Approximate values: calculated results with some random noise added.

Question: For the P-doped a-Ti0.50(Si,Ge)0.50/Si0.5Ge0.5 contact (wide sample 10, dopant on Si site 1 in plane 3, coordination: 1 Ge + 3 Si), what is the segregation energy with respect to a bulk site in approximate HSE06+SOC? Answer: about -0.68 eV.
For Si0.5Ge0.5 contacted by amorphous Ti0.50(Si,Ge)0.50 (sample 3) with B in place of Ge at site 3 of plane 4 (neighboring atoms: 3 Ge, 1 Si), the approximate r²SCAN (VASP, unrelaxed, k points: 4) segregation energy with respect to a bulk site is about -0.3 eV.
Approximate r²SCAN (VASP, relaxed) segregation energy with respect to a bulk site for P for Ge in plane 4 (site 3, with 1 Ge and 3 Si as neighbours) at a contact of amorphous Ti0.50(Si,Ge)0.50 on Si0.5Ge0.5, sample 6: about -0.52 eV.
We consider B in a void of the film (site 1, with 3 Ti and 5 Ge as neighbours) at a contact of amorphous Ti0.50Ge0.50 on Ge, sample 2, for which the approximate r²SCAN (VASP, relaxed) segregation energy with respect to a bulk site is 0.57 eV.
Modelling the Ga-doped a-Ti0.50(Si,Ge)0.50/Si0.5Ge0.5 contact (wide sample 3, dopant on Si site 3 in plane 5, coordination: 1 Ge + 3 Si) with approximate HSE06+SOC, one finds that the segregation energy with respect to a bulk site is about 0.1 eV.
Approximate r²SCAN (VASP, relaxed) puts the segregation energy with respect to a bulk site for a-Zr0.50Si0.50/Si (contact sample 1, dopant: Al_Si, plane 2, site 1, NN: 4 Si) at -1.4 eV.
In the case of sample 2 of Si0.5Ge0.5 contacted by amorphous Ti0.33(Si,Ge)0.67 with the Si atom at site 1 of plane 1 (adjacent to 2 Ge and 2 Si) replaced by B, the segregation energy with respect to a bulk site from approximate r²SCAN (Ansatz, on VASP's structure) is 0.3 eV.
